Machine-learning estimates, not calculations

We ran ML-estimated HSE06 on Cd on Ga's site next to Lu on In's site in InGaZnO4 (P2/m) (an ordered alloy) (remark: shallow levels aren't counted) and found that its trap level E_t − E_v (+/0) is 0.17 eV.

When the Cu–Hf complex (CuO–HfCu) in cuprite (dicopper oxide) is calculated with surrogate HSE06 (remark: shallow levels aren't counted), the acceptor ionization energy (0/-) is 1.99 eV.

When the Ga–P complex (GaAl–PO) in α-aluminium oxide is calculated with estimated HSE06, the E_bind (positive = bound) for E_F at the CBM is 0.03 eV.

When the Mo–Re complex (MoSc–ReSc) in C-type scandium(III) oxide is calculated with ML-estimated HSE06, the E_bind (positive = bound) for E_F at midgap is -0.13 eV.

When the F–Hf complex (FS–HfW) in tungstenite (tungsten disulphide) (#194) is calculated with estimated HSE06, the E_bind (positive = bound) for (F_S–Hf_W)′ formed from F_S^• + Hf_W′′ is 1.86 eV.

When the La–Ti complex (LaHf–TiZr) in ordered Hf0.5Zr0.5O2 (#7) (atomically ordered alloy) is calculated with estimated HSE06, the E_bind (positive = bound) for (La_Hf–Ti_Zr)^• formed from La_Hf^• + Ti_Zr^× is 0.44 eV.

When the Al–Cu complex (Al_Hf–Cu_i) in monoclinic hafnium dioxide is calculated with surrogate HSE06, the E_bind (positive = bound) for (Al_Hf–Cu_i)^•• formed from Al_Hf^× + Cu_i^•• is 1.5 eV.

We ran ML-HSE06 on the B–Cd complex (BGe–CdSi) in zinc-blende Si0.5Ge0.5 (atomically ordered alloy) and found that its E_bind (positive = bound) for neutral defects is 0.43 eV.